Rough figures, taken from calculations and perturbed at random

We ran approximate hybrid DFT (HSE06) on substitutional beryllium on the gallium site paired with a gallium vacancy (BeGa–VGa) in β-Ga2O3 in C2/m, monoclinic (remark: Be_Ga–v_Ga(-4) may not be converged; Be_Ga–v_Ga can rearrange into a lower defect; v_Ga can rearrange into a lower defect) and found that its complex binding energy (positive = bound) for Be_Ga′ + V_Ga′′′ → (Be_Ga-V_Ga)′′′′ is -0.72 eV.
We ran approximate hybrid DFT (HSE06) on Ge on Al's site next to Zr on Al's site in alpha-Al2O3 in R-3c (remark: some electrons of Ge_Al–Zr_Al(-3) may be the host's own) and found that its complex binding energy (positive = bound) for Ge_Al′′ + Zr_Al′ → (Ge_Al-Zr_Al)′′′ is 1.09 eV.
We ran approximate hybrid DFT (HSE06) on Fe on Ga's site next to interstitial N in wurtzite GaN in P63mc and found that its complex binding energy (positive = bound) for Fe_Ga^{×} + N_i^{••} → (Fe_Ga-N_i)^{••} is 0.22 eV.
When substitutional arsenic on the silicon site paired with substitutional boron on the silicon site (AsSi–BSi) in alpha-quartz SiO2 is calculated with approximate hybrid DFT (HSE06), the complex binding energy (positive = bound) for As_Si^{•} + B_Si^{×} → (As_Si-B_Si)^{•} is 0.4 eV.